Surrogate-model predictions

According to ML-predicted HSE06, Al incorporated on the Zr sublattice neighboring Fe at an interstitial site (Al(Zr)–Fe(i)) in m-zirconium(IV) oxide has an association energy ((Al(Zr)–Fe(i))^{+3} formed from Al(Zr)^{0} + Fe(i)^{+3}, > 0 is attractive) of 1.17 eV.
At the surrogate HSE06 level, Ag incorporated on the Hf sublattice neighboring Ta incorporated on the Hf sublattice (AgHf–TaHf) in HfSiO4 (hafnium(IV) silicate) (I4_1/amd) shows an association energy ((Ag(Hf)–Ta(Hf))^{-1} formed from Ag(Hf)^{-2} + Ta(Hf)^{+1}, > 0 is attractive) of 0.77 eV.
At the ML-estimated HSE06 level, Ca on Al's site next to interstitial Co in theta-Al2O3 (C2/m) shows an association energy ((Ca(Al)–Co(i))^{-1} formed from Ca(Al)^{-1} + Co(i)^{0}, > 0 is attractive) of 0.42 eV.
According to surrogate HSE06, substitutional B neighboring substitutional Sb (BGe–SbGe) in Ge (germanium) has an association energy ((B(Ge)–Sb(Ge))^{0} formed from B(Ge)^{-1} + Sb(Ge)^{+1}, > 0 is attractive) of 0.34 eV.
At the ML-estimated HSE06 level, substitutional Ta neighboring Na at an interstitial site (Ta(Si)–Na(i)) in Si (elemental silicon) shows an association energy (neutral defects, > 0 is attractive) of 0.31 eV.
According to ML-predicted HSE06, Lu incorporated on the Hf sublattice neighboring vanadium at an interstitial site in HfO2 (hafnium(IV) oxide) (Pca2_1) has an association energy ((Lu(Hf)–vanadium(i))^{+3} formed from Lu(Hf)^{0} + vanadium(i)^{+3}, > 0 is attractive) of 0.4 eV.
At the ML-HSE06 level, Y incorporated on the Al sublattice neighboring vanadium at an interstitial site in AlN (aluminium nitride) shows an association energy ((Y(Al)–vanadium(i))^{+2} formed from Y(Al)^{0} + vanadium(i)^{+2}, > 0 is attractive) of 0.35 eV.
At the ML-predicted HSE06 level, C incorporated on the S sublattice neighboring a S monovacancy (CS–VS) in zinc-blende ZnS shows an association energy (neutral defects, > 0 is attractive) of 2.42 eV.
According to surrogate HSE06, K incorporated on the Ga sublattice neighboring Mg incorporated on the Ga sublattice (KGa–MgGa) in GaAs (gallium monoarsenide) has an association energy ((K(Ga)–Mg(Ga))^{-3} formed from K(Ga)^{-2} + Mg(Ga)^{-1}, > 0 is attractive) of -0.52 eV.
At the ML-predicted HSE06 level, As incorporated on the Zn sublattice neighboring Ti incorporated on the Zn sublattice (AsZn–TiZn) in ZnO (zinc monoxide) shows an association energy ((As(Zn)–Ti(Zn))^{+2} formed from As(Zn)^{+1} + Ti(Zn)^{+1}, > 0 is attractive) of -0.2 eV.
At the ML-HSE06 level, Au on Si's site next to Ga on Si's site in 4H-SiC (P63mc) shows an association energy (n-type limit, E_F = E_c, > 0 is attractive) of -1.06 eV.
According to surrogate HSE06, As incorporated on the Ga sublattice neighboring Cl at an interstitial site (As(Ga)–Cl(i)) in GaSb (gallium(III) antimonide) has an association energy ((As(Ga)–Cl(i))^{+1} formed from As(Ga)^{+1} + Cl(i)^{0}, > 0 is attractive) of 0.67 eV.
At the surrogate HSE06 level, Ag incorporated on the Ga sublattice neighboring Sb incorporated on the In sublattice (AgGa–SbIn) in InGaZnO4 (indium gallium zinc oxide) (P2/m) (alloy with ordered site occupancy) shows an association energy (n-type limit, E_F = E_c, > 0 is attractive) of 1.28 eV.
At the estimated HSE06 level, Te incorporated on the O sublattice neighboring an O monovacancy (TeO–VO) in tetragonal tin(II) oxide shows an association energy (p-type limit, E_F = E_v, > 0 is attractive) of 0.64 eV.
At the surrogate HSE06 level, Be incorporated on the Ge sublattice neighboring H at an interstitial site (Be(Ge)–H(i)) in rutile germanium(IV) oxide shows an association energy ((Be(Ge)–H(i))^{-1} formed from Be(Ge)^{-2} + H(i)^{+1}, > 0 is attractive) of 1.68 eV.
According to ML-HSE06, Nb incorporated on the Si sublattice neighboring Be at an interstitial site (Nb(Si)–Be(i)) in alpha-quartz silicon(IV) oxide (P3_221) has an association energy (neutral defects, > 0 is attractive) of 1.12 eV.
According to surrogate HSE06, Be at an interstitial site neighboring Mn at an interstitial site (Be(i)–Mn(i)) in rhombohedral lanthanum aluminium oxide has an association energy ((Be(i)–Mn(i))^{-1} formed from Be(i)^{0} + Mn(i)^{-1}, > 0 is attractive) of 0.61 eV.
At the surrogate HSE06 level, Al on Ga's site next to Ti on Ga's site in wurtzite GaN (P63mc) shows an association energy (neutral defects, > 0 is attractive) of 0.01 eV.
At the ML-estimated HSE06 level, Si on O's site next to interstitial N in HfZrO4 (Pc) (an ordered alloy) shows an association energy ((Si(O)–N(i))^{-1} formed from Si(O)^{0} + N(i)^{-1}, > 0 is attractive) of 1.52 eV.
According to ML-estimated HSE06, O incorporated on the Se sublattice neighboring Fe at an interstitial site (O(Se)–Fe(i)) in 2H-tungsten(IV) selenide has an association energy ((O(Se)–Fe(i))^{+1} formed from O(Se)^{0} + Fe(i)^{+1}, > 0 is attractive) of 0.08 eV.
According to ML-HSE06, Mg incorporated on the Ge sublattice neighboring vanadium incorporated on the Si sublattice in zinc-blende Si0.5Ge0.5 (F-43m) (alloy with ordered site occupancy) has an association energy (p-type limit, E_F = E_v, > 0 is attractive) of 0.85 eV.
According to ML-predicted HSE06, Sc incorporated on the Ga sublattice neighboring a native Ga interstitial (Sc(Ga)–Ga(i)) in monoclinic gallium sesquioxide has an association energy (n-type limit, E_F = E_c, > 0 is attractive) of 0.22 eV.
At the surrogate HSE06 level, F incorporated on the P sublattice neighboring Zr incorporated on the In sublattice (FP–ZrIn) in InP (indium monophosphide) shows an association energy ((F(P)–Zr(In))^{+1} formed from F(P)^{0} + Zr(In)^{+1}, > 0 is attractive) of 0.53 eV.
According to ML-predicted HSE06, Hf incorporated on the Mo sublattice neighboring Li incorporated on the Mo sublattice (HfMo–LiMo) in 2H-moly disulfide has an association energy ((Hf(Mo)–Li(Mo))^{-3} formed from Hf(Mo)^{-2} + Li(Mo)^{-1}, > 0 is attractive) of 0.06 eV.